Machine-learning estimates, not calculations

[surrogate HSE06] baddeleyite (zirconium oxide), defect pair of an O interstitial and Ca at the Zr position (remark: shallow levels aren't counted): (0/-2) thermodynamic transition level above the valence band edge = 1.7 eV
[estimated HSE06] zinc-blende SiGe (F-43m), Be on Ge's site next to Mg on Si's site, an ordered alloy (remark: shallow levels aren't counted): (-2/-3) thermodynamic transition level above the valence band edge = 1.04 eV